ML-r2SCAN with HSE06's shift gives non-crystalline Si22.1Ta12.4O45.8N19.6 (remark: a learned potential made the glass; this method failed a lab check) an estimated Eg (Tauc) of 3.8 eV.
ML-r2SCAN with HSE06 band edges gives Be(Cu) in Be1 Cu4 Ge2 S7 (Cc) (remark: further charges may be stable) a (+/0) defect level above the top of the valence band of 1.4 eV.
ML-r2SCAN with HSE06 band edges predicts that H(i) in Mo1 O4 Sr1 (I41/a) (remark: further charges may be stable) has a (+/0) defect level above the top of the valence band of 3.9 eV.
ML-DFT-r2SCAN predicts that K4Mn2GeSi (Amm2) has a hole effective mass of 1.5 m0.
ML-DFT-HSE06 predicts that Ca2 Cu1 Mg2 P3 (P63/mmc) has a clamped-ion dielectric permittivity ε(∞) of 7.9.
ML-DFT-r2SCAN predicts that Ag1 F4 La1 (P4/mmm) (at T = 300 K) has a lattice thermal conductivity κ_pure of isotopically pure material of 2.6 W m⁻¹ K⁻¹.
ML-DFT-r2SCAN gives a film of crystalline Ag3Pt on amorphous Al2O3 (remark: a learned potential made the glass) an unrelaxed interfacial separation energy per unit area of 0.7 J m-2.
ML-DFT-HSE06 predicts that non-crystalline GaSiSbTe (atomic ratio Ga:Si:Sb:Te = 6:6:11:77) (remark: a learned potential made the glass) has an estimated gap without tail states of 1.3 eV.
ML-DFT-r2SCAN predicts that Rb3Be28AgRu7 (I4/m) has a bulk modulus B of 64 GPa.
ML-DFT-r2SCAN predicts that a film of Ni on AlAs (001) has an energy per unit interface area of 0.9 J m-2.
ML-DFT-r2SCAN predicts that Ca2 Hf1 Ni1 O6 (P-1) has an average linear thermal expansion coefficient at 300 K of 8 ×10⁻⁶ K⁻¹.
ML-DFT-r2SCAN predicts that non-crystalline Ba20.2In16.8Ta5O58 (remark: a learned potential made the glass) has a low-frequency dielectric constant of 16.
ML-r2SCAN+rVV10 with HSE06 band edges gives CoAl (110) on a MgWO4 (010) substrate a Schottky barrier to the conduction band of 0.7 eV.
ML-DFT-r2SCAN gives crystalline Sc3AlC4 on amorphous Al2O3 with 7 O/nm² between them (remark: a learned potential made the glass; this method failed a lab check) a WF_eff of 3.9 eV.
ML-r2SCANh predicts that Nb2 O12 Ra1 Y4 (Pbam) (remark: without LO-TO splitting) has a highest phonon wavenumber at q = 0 (without LO–TO splitting) of 822 cm-1.
ML-DFT-r2SCAN gives non-crystalline TiMoN (atomic ratio Ti:Mo:N = 57:12:31) (remark: a learned potential made the glass) an energy of formation from the elements of -1.0 eV/atom.
ML-DFT-r2SCAN predicts that the (100) surface of B3 Mg1 Pd4 (Im-3m) has a surface energy per unit area of 1.1 J m-2.
ML-r2SCAN and r2SCAN+rVV10 gives Ca2 Sb2 Se5 (P21/c) a low-frequency dielectric constant of 19.
an ML model of a dielectric-dependent hybrid+SOC predicts that the SrHf0.5Sn0.5O3–Sr0.5Pb0.5HfO3 heterointerface grown on PbSnO3(001) (remark: this method failed a lab check) has a valence band offset (first layer relative to the second layer) of -1.4 eV.
ML-DD-RSH-CAM predicts that I(Te) in In1 Te1 (R3m) (remark: further charges may be stable) has a (0/-) defect level above the top of the valence band of 1.0 eV.
ML-r2SCAN+rVV10 predicts that ZrS3 (001)/BaAu2P4 (001) (remark: this method failed a lab check) has an interface separation energy of 0.4 J m-2.
ML-DFT-r2SCAN gives SiOI2 (Pna21) a bulk modulus B of 8 GPa.
ML-r2SCAN+rVV10 gives amorphous As60Ba34Zr6 oxide (remark: a learned potential made the glass) a density ρ of 4.7 g cm⁻³.
ML-DFT-r2SCAN predicts that Ga1 Rh2 V1 (P4/mmm) has a ΔEf of -0.6 eV/atom.
ML-r2SCAN+rVV10 predicts that non-crystalline Zn31.5Mg18.5O50 (remark: a learned potential made the glass) has a modulus of elasticity in tension of 98 GPa.
ML-DFT-r2SCAN predicts that the Ti_Cs + Cs_Ti antisite pair in Cs4 K2 O7 Ti2 (P21/c) (charge: 0) has an antisite pair formation energy (nearby sites) of 4.0 eV.
ML-DD-RSH-CAM gives V(S) in Ag2 Al2 S1 Se3 (C2) (remark: further charges may be stable) a (0/-) defect level above the top of the valence band of 2.7 eV.
ML-DFT-r2SCAN predicts that Cu2 Ir4 Sc5 (Pbam) has a Drude plasma frequency of 3.4 eV.
ML-DFT-r2SCAN predicts that Ga and Sr on each other's sites in Sr2GaPN4 (Pmn21) (charge: 0) has an antisite pair formation energy (nearby sites) of 2.6 eV.
ML-DFT-r2SCAN gives Al12 Au3 In1 Pd11 Tb2 Y6 (P4mm) a shear modulus of 39 GPa.
ML-DFT-HSE06 gives non-crystalline Si25.3Y11.1Sc3.2O37.5N23 (remark: a learned potential made the glass) an estimated energy gap including band tails of 4.4 eV.
ML-HSE06+SOC predicts that the SiGe (40.625% Ge)–SiGe (75% Ge) heterointerface grown on Ge0.90625Sn0.09375(001) (remark: this method failed a lab check) has a valence band offset (first layer relative to the second layer) of -0.2 eV.